Estimates for ideal, clean interfaces

Q: What does estimated r²SCAN+rVV10 give for Fm-3m NiSi2(110) on Pm-3m ScRh3(100)?
A: The work per unit area to separate the interface into two free surfaces is 4.5 J m⁻².

Task: estimate the estimated r²SCAN+rVV10 result for a film of monoclinic Co2Al9(001) on MAX-phase V2GaC(0001).
Answer: work per unit area to separate the interface into two free surfaces 4.3 J m⁻²